Surrogate-model predictions

Crystal & Theory & Ideal work of separation (unrelaxed) [J/m2] \\
\hline
monolayer GaTe/AuIn2(111) interface & ML-r²SCAN+rVV10 & 0.33 \\
monolayer PdSe2/Cu(111) interface & ML-r²SCAN+rVV10 & 1.87 \\